Properties predicted by machine learning for materials that may not exist:

ML-r2SCAN gives Pt8Ru2S3O9 in R-3c an energy separation to the next valence band of the same spin of 0.008 eV. ML-HSE06 + spin-orbit coupling gives GaSb/In0.5625Al0.4375As0.5P0.1875Sb0.3125 on GaSb(001) a predicted band gap E_g of GaSb of 0.59 eV. ML-r2SCAN gives Pd4CuGa5 in P4/mmm an elastic stiffness C66 of 55.4 GPa. ML-r2SCAN predicts that MnRu2Ga3 in P-3m1 has an abs((N_↑ − N_↓)/(N_↑ + N_↓)) at E_F of 0.4 %.